compound; space group; functional; predicted electronic band gap [eV]
NbZnCo3Ge3; P4bm; ML-DFT-r2SCAN; 0.00
LuAg3Sn2Te3S4; C2; ML-vdW-DF3-opt2; 0.47
BaZnAl4CSe6; F-43m; ML-DFT-r2SCAN; 2.00
Ga2Si3S; I-4m2; ML-r²SCAN+rVV10; 0.90
Sn4Ge2Te9; I-42m; ML-DFT-r2SCAN; 0.00
CsAlTiO4; P43; ML-r²SCAN+rVV10; 4.85
SrPt2ZnIn; I-4m2; ML-DFT-PBEsol; 0.00
Ba₂Pd₂Sn; C2/c; ML-DFT-r2SCAN; 0.00